## GaAs–InxGa1−xAs (x = 0.75) heterointerface, (001) orientation, at the in-plane lattice constant of GaAs
ML-HSE06 + SOC results
remark: this method failed a lab check
valence band step from In0.75Ga0.25As to GaAs: -0.27 eV

## barium scandium telluride (BaSc2Te4) (space group No. 12), N substitutional on Te (N(Te))
ML-r²SCAN with HSE06 band edges results
remark: further charges may be stable
acceptor level (-/0) above Ev: 0.03 eV

## LiSiC2 (space group No. 88), Nb substitutional on C (Nb(C)), under the most favorable growth conditions for the defect
ML-r²SCAN with HSE06 band edges results
remark: further charges may be stable
midgap formation energy: 5.34 eV

## Zn4Sb2Se3(101) slab (space group No. 17)
ML-r²SCAN+rVV10 results
ionization energy: 5.17 eV

## HfAlTiOx glass (Hf:Al:Ti = 54:28:18)
ML-r²SCAN+rVV10 results
remark: a learned potential made the glass
ΔEf: -3.53 eV per atom

## 2L-TlSeI
ML-r²SCAN+rVV10 results
remark: this method failed a lab check
interfacial work of separation: 0.243 J/m^2

## Ce2GeTe2(011) slab (space group No. 17)
ML-r²SCAN+D4 results
work function: 3.99 eV

## amorphous B64H13Te12O11 at 2.290 g/cm³
ML-r²SCAN+rVV10 results
remark: a learned potential made the glass
ΔEf: -0.15 eV per atom

## potassium platinum chloride (K2PtCl6) (space group No. 225), (110) surface plane, from the bulk band edges
ML-HSE06 results
ionization energy: 8.16 eV

## Cr (space group Im-3m), neutral Cr vacancy, Cr-rich
ML-r2SCAN results
E_form: 2.87 eV

## Hf2PClO4F4 (space group No. 2)
ML-r2SCAN results
mh*: 7.1 m_0

## HgC2 (space group C2/c)
ML-HSE06 results
predicted Eg: 2.41 eV

## Sb5S7(201) slab (space group No. 12)
ML-r2SCAN results
surface energy per unit area: 0.09 J/m^2

## Bi-Ga-O-N glass (cation ratio Bi:Ga = 53:47, N/(N+O) = 0.26)
ML-r²SCAN+rVV10 results
remark: a learned potential made the glass
ΔEf: -1.32 eV per atom

## copper magnesium tin selenide (Cu2MgSnSe4) (space group No. 82), Li substitutional on Mg (Li(Mg))
ML-r²SCAN with HSE06 band edges results
remark: further charges may be stable
acceptor level (-/0) above Ev: 0.04 eV

## Si0.385C0.615:H glass (9 at.% H, mass density 2.833 g cm⁻³)
ML-r²SCAN+rVV10 results
remark: a learned potential made the glass
Young's modulus of elasticity: 299 GPa

## magnesium zinc aluminum oxide (MgZnAl4O8) (space group No. 31)
ML-r2SCAN results
B0: 199 GPa

## Na3Ga4Cu4AgF24 (space group P-1)
ML-r2SCAN results
mh*: 29.6 m_0

## magnesium samarium indium sulfide (Mg3SmInS6) (space group No. 155)
ML-r²SCAN+rVV10 results
effective mass of electrons: 0.53 m_0

## Ga–Ge–Si–Te glass (20 at.% Ga, 29 at.% Ge, 22 at.% Si and 29 at.% Te)
ML-r²SCAN+rVV10 results
remark: a learned potential made the glass
Young's modulus of elasticity: 57 GPa

## IrGe/GaAs(110) stack
ML-r²SCAN with HSE06 band edges results
remark: this method failed a lab check
Schottky barrier to the conduction band: 0.72 eV

## 2L-LaCu3Br2(OH)6
ML-r²SCAN+rVV10 results
remark: this method failed a lab check
interfacial work of separation: 0.679 J/m^2

## AgInSiSe4 (space group No. 82)
ML-r²SCAN+rVV10 results
mean κ_lat at 300 K with no phonon–isotope scattering (r2SCAN phonon BTE): 1.85 W m-1 K-1

## cubic Pd3Sn(100) with an orthorhombic CuTe(001) overlayer
ML-r²SCAN+rVV10 results
remark: this method failed a lab check
separation work: 1.56 J/m^2

## zinc titanium niobium oxide (ZnTiNb2O8) (space group No. 8), (010) surface plane
ML-r2SCAN results
ionization energy: 7.30 eV

## beryllium hafnium nitride (Be4HfN4) (space group No. 97)
ML-r2SCAN results
predicted Eg: 2.24 eV

## Nb2Ir2InSb (space group I-42d)
ML-r2SCAN results
remark: without LO-TO splitting
highest Γ-point phonon frequency: 230 cm⁻¹

## Y2O2Te (space group I4/mmm), neutral O vacancy, O-rich
ML-r2SCAN results
E_form: 6.54 eV

## strontium ruthenium niobium oxide (Sr4RuNbO8) (space group No. 65), (010) surface plane
ML-r²SCAN+rVV10 results
ionization energy: 2.23 eV

## La3Cu2Ga (space group Cmmm)
ML-r2SCAN results
B0: 55 GPa

## Fe-Ga-Al compound Fe2GaAl (space group No. 225), (111) surface plane
ML-PBEsol results
work function: 4.48 eV

## K6Ca3GdBr15 (space group Pna21), (110) surface
ML-r²SCAN+rVV10 results
ionization energy: 6.22 eV